Properties predicted by machine learning for materials that may not exist (not simulated directly):

rhombohedral Mo3N10W2Zn3 (R3m) (temperature: 300) was studied in ML-r2SCAN, where its mean κ_lat at 300 K with no phonon–isotope scattering (r2SCAN phonon BTE) equals 23.9 W/mK. O vacancy in Sr2BiNbO6 (P21/c) was studied in ML-DD-RSH-CAM (remark: further charges may be stable), where its charge-state transition level (0/1-) referenced to the VBM equals 3.32 eV. amorphous Mg0.66Si0.29Ta0.05O0.755N0.407 was studied in ML-HSE06 (remark: a learned potential made the glass), where its estimated electronic gap counting tail states equals 3.79 eV. orthorhombic Al2La3Sn2 (Immm) was studied in ML-r2SCAN, where its free-carrier plasma frequency equals 2.33 eV. Within ML-r2SCAN, monoclinic Fe2Pt5(100) (C2/c) is found to have a surface energy of 1.83 J/m². Within ML-HSE06, BaTi8O16 (P-1) is found to have an ε∞ of 5.50. tetragonal Sb4SiTb2 (P4/nbm) was studied in ML-r2SCAN, where its bulk resistivity at room temperature equals 32.5 μΩ-cm. The (0001) surface of RbCrS2 (R-3m) was studied in ML-r2SCAN, where its ionization energy equals 1.37 eV. Within ML-r2SCAN with HSE06 band edges, a F-for-S substitution (F_{S}) in monoclinic iron arsenide sulfide (FeAsS) (P2_1/c) (under the most favorable growth conditions for the defect) (remark: further charges may be stable) is found to have a defect formation energy at mid-gap of 2.36 eV. Within ML-r2SCAN, orthorhombic AuNaSe(010) (Fddd) is found to have an ionization energy of 4.96 eV. A neutral Hf vacancy in Y4HfNb2O12 (C2/m) (Hf-rich) was studied in ML-r2SCAN, where its defect formation energy equals 5.21 eV. Within ML-r2SCAN+rVV10, monoclinic AsKSe3Tl2 (P2_1/m) is found to have a conduction-band effective mass of 0.48 m_e.